formula; symmetry; theory; optical anisotropy Δn
K2NaTlF6; Fm-3m; ML-HSE06 hybrid DFT; 0.000
Sm3ScTa4O16; Pnma; ML-HSE06 hybrid DFT; 0.063
MgGe(AsO4)2; C2/m; ML-r2SCAN meta-GGA; 0.073
Mn4CrGeO9; Pmma; ML-HSE06, on the structure from r2SCAN+U, of the electrons alone, at long wavelengths; 0.105
LiYGaPN4; I-4; ML-r2SCAN, of the electrons alone, at long wavelengths; 0.053
BaZrOF4; Pca2_1; ML-HSE06, of the electrons alone, at long wavelengths; 0.077
barium sulfate; I4_1/amd; ML-r2SCAN meta-GGA; 0.053
AgAlSiTe4; I-4; ML-HSE06 hybrid DFT; 0.020
MoSbS4; P21/c; ML-HSE06 hybrid DFT; 0.983
ordered Ba0.875Sr0.125TiO3; I4mm; ML-HSE06 hybrid DFT; 0.078
SnSeS; P2_1/c; ML-r2SCAN, of the electrons alone, at long wavelengths; 0.275
PbTi2O6; R-3; ML-r2SCANh, of the electrons alone, at long wavelengths; 0.158
MgZnTiO4; Pnma; ML-r2SCAN, of the electrons alone, at long wavelengths; 0.107
Mn2Sn3O8; P1; ML-HSE06 hybrid DFT; 0.063
UTiSb2O10; Fddd; ML-r2SCAN meta-GGA; 0.138
Cs3ScO3; P21/c; ML-r2SCAN meta-GGA; 0.040
ordered CdCu2Sn0.25Ge0.75SeS3; I-4; ML-r2SCANh, of the electrons alone, at long wavelengths; 0.026
scandium metaphosphate; Cc; ML-HSE06 hybrid DFT; 0.017
Co2MnO4; Fd-3m; ML-HSE06 hybrid DFT; 0.000
ErWO4Br; P-1; ML-HSE06 hybrid DFT; 0.088
Ga2NbPO6; P-1; ML-r2SCAN+U and HSE06; 0.233
SmTaBi6O13; C2/m; ML-r2SCAN meta-GGA; 0.092
Ca2ZnTeO6; P2_1/c; ML-HSE06 hybrid DFT; 0.012
BaMg2Ge2O7; Cmcm; ML-r2SCAN, of the electrons alone, at long wavelengths; 0.033